# Values estimated by a neural network

[ML-r²SCAN+D3] Te₂₉Se₂₅Ge₂₃Si₁₅Sb₈ glass (remark: a learned potential made the glass): energy of formation = -0.07 eV per atom
[ML-r²SCAN] Cd3InGaO6 (R3m): hole effective mass m_h* = 2.62 m₀
[ML-r²SCAN and r²SCAN+rVV10] AgBaSe₃Y (Cmcm): low-frequency dielectric constant = 15.1
[ML-r²SCAN+rVV10] Li(110)/YB₆(111) (calcium hexaboride structure) (remark: this method failed a lab check): work of interfacial separation per unit area = 1.56 J m-2
[ML-r²SCAN+rVV10] Ba₃BiPd₆Sb₂ (P3̄m1): ΔE_f = -0.72 eV per atom
[an ML model of a learned potential] Si₀.₅₉Ti₀.₄₁O₂ glass: density ρ = 2.75 g/cc
[ML-HSE06] BCoGeLa₃O₉ (Pm): high-frequency relative permittivity = 3.87
[ML-r²SCAN] lithium amide (LiNH₂) (Fddd) (remark: without LO-TO splitting): top zone-centre optical mode = 3477 cm^-1
[ML-r²SCAN] niobium (Nb) (Im3̄m), Ag in dilute solid solution: solution enthalpy referenced to the pure solute element = 0.70 eV
[ML-r²SCAN+rVV10] bcc Ta(110)/perovskite LaLuO₃(001) interface (remark: this method failed a lab check): interface separation energy = 2.29 J m-2
[ML-r²SCAN] C₄MoZr₃ (R3̄m), (011̄8)-oriented surface: WF = 3.63 eV
[ML-r²SCAN+rVV10] Zr₀.₇₁Hf₀.₂₉OxNy glass (N/(N+O) = 0.42) (remark: a learned potential made the glass): density ρ = 6.87 g/cc
[ML-r²SCAN] As₁₀Ge₃Si₂Te₂₀ (Cm): high-frequency relative permittivity = 20.4
[ML-r²SCAN] pyrochlore erbium hafnate, Er_Hf–Hf_Er double antisite, charge: 0: energy cost of swapping two nearby atoms = 1.49 eV
[ML-r²SCAN+U] Fe₃Ge₂O₁₄P₂Zn (P2₁/c): predicted E_gap = 2.19 eV
[ML-r²SCAN+rVV10] Mo(110) on B-ended NbB2(0001) (aluminium diboride structure) (remark: this method failed a lab check): work of interfacial separation per unit area = 5.53 J m-2
[ML-r²SCAN+rVV10] zirconium tetraiodide (ZrI₄) (P2/c), at 300 K: lattice thermal conductivity κ_l in the absence of isotopic disorder = 0.48 W/(m·K)
[ML-r²SCAN] fcc silver, Bi in dilute solid solution: solution enthalpy referenced to the pure solute element = 0.58 eV
[ML-HSE06] Eu₃Mg₅Mn₂O₁₀ (Imm2): high-frequency relative permittivity = 4.33
[ML-r²SCAN+rVV10] K3SbS4 (I-43m) (remark: without LO-TO splitting): top zone-centre optical mode = 371 cm^-1
[ML-r²SCAN] SSeSrZn (P2₁/c): hole effective mass m_h* = 0.80 m₀
[ML-r²SCAN] Co10Ni2Pd4C3 (I4/mmm): G = 83 GPa
[ML-r²SCAN] PRu₁₅ (Cmmm): G = 193 GPa
[ML-r²SCAN with HSE06 band edges] O₁₂Y₄Zr₃ (P1), native Y interstitial (Yᵢ), in the growth that favours it most (remark: further charges may be stable): E_form (E_F at midgap) = 0.49 eV